Surrogate-model predictions

ML-predicted HSE run on zircon-type HfSiO4, Sr-Na pair (Sr_Si–Na_i) (remark: shallow levels aren't counted) finished: E(-1/-3) - E_VBM = 6.91 eV